Estimates from a network trained on simulations for possibly hypothetical materials (not simulated directly)

When the (20-1) surface of Tb2PdSi2 (space group C2/m) is calculated with ML-r2SCAN, the workfunction is 2.87 eV.
When CuAl(001) on top of SrZnO2(101), lattice match 2 is calculated with ML-r2SCAN+rVV10 with HSE06 band edges (remark: this method failed a lab check), the Schottky barrier to the conduction band is 0.72 eV.